Properties predicted by machine learning for possibly hypothetical materials.

When the In0.5Ga0.5As–GaAs heterointerface on GaP(001) is calculated with ML-HSE06 with spin–orbit coupling (remark: this method failed a lab check), the conduction band discontinuity ΔE_c (positive if higher in GaAs) is 0.45 eV.
When B and Pd on each other's sites in Hf6Pd7B16 (Fm-3m) (charge: 0) is calculated with ML-r²SCAN, the formation energy of a close antisite pair is 2.45 eV.
We ran ML-r2SCAN+rVV10 with HSE06 band edges on LiF(100) [Fm-3m] on Si2N2O(100) [Cmc2_1], coincidence cell 3 and found that its valence band discontinuity ΔE_v (positive if higher in LiF) is -0.72 eV.
When amorphous (Al2O3)0.504(GeO2)0.331(SiO2)0.165 is calculated with ML-r²SCAN (remark: a learned potential made the glass), the dielectric constant κ (static) is 8.1.
We ran ML-r²SCAN on YAl2Si6Sn2Ru10 (P-6m2, #187) and found that its E_form is -0.57 eV/atom.
We ran ML-r2SCAN+rVV10 on dilute substitutional O (O_C) in C (P6_3/mmc, #194) and found that its solution energy referenced to the solute's elemental chemical potential is 3.23 eV.
When NbMnPd4 (C2/m) is calculated with ML-r²SCAN, the plasma energy is 3.55 eV.
When amorphous (La2O3)0.55(Y2O3)0.45 is calculated with ML-r2SCAN with HSE06's shift (remark: a learned potential made the glass; this method failed a lab check), the estimated optical band gap (Tauc) is 5.03 eV.
When OsMo on amorphous Al2O3 is calculated with ML-r²SCAN (remark: a learned potential made the glass; this method failed a lab check), the Φ_m,eff is 4.15 eV.
We ran ML-r2SCAN+rVV10 on Ag(001) on TaSi2(10−11) (C40 structure) (remark: this method failed a lab check) and found that its ideal work of separation is 2.26 J/m^2.
We ran ML-r²SCAN on SrTeO3 (P2_1, #4) and found that its static relative permittivity is 10.0.
When R-3m CuInO2(01-12) on P63mc AlN(10-10) is calculated with ML-r2SCAN+rVV10 with HSE06 band edges, the valence band discontinuity ΔE_v (positive if higher in CuInO2) is 1.10 eV.
We ran ML-r²SCAN on U3Se8(SeH)2 (Iba2) and found that its static relative permittivity is 14.5.
We ran ML-DD-RSH-CAM on Li replacing Cd (Li_Cd) in CdZn4O5 (I-4m2, #119) (remark: further charges may be stable) and found that its ε(0/-) − E_v is 1.07 eV.
When Ca5Pt2O9 (P321, #150) is calculated with ML-r²SCAN, the effective mass of holes is 4.6 m0.
We ran ML-r2SCAN+rVV10 on Co2MnGa(100) [Fm-3m]/NbRh3(100) [Pm-3m] (remark: this method failed a lab check) and found that its ideal work of separation is 5.62 J/m^2.